Properties predicted by machine learning for known or invented materials

Within ML-r²SCAN+rVV10, the strontium molybdenum phosphide Sr8MoP5 (#82) is found to have a formation energy of -1.0 eV per atom. The neutral point defect Va_Se in CuAgB2Se4 (#82) (Se-rich) was studied in ML-r²SCAN+rVV10, where its formation energy equals 2.2 eV. Within ML-r²SCAN+rVV10, Al(111) on CaCO3(10−14) (calcite structure) (remark: this method failed a lab check) is found to have a work of separation of 0.5 J/m². The (11-23) facet of nickel manganese aluminum oxide NiMnAl2O6 (#146) was studied in ML-r²SCAN+U, where its surface energy equals 1.8 J/m².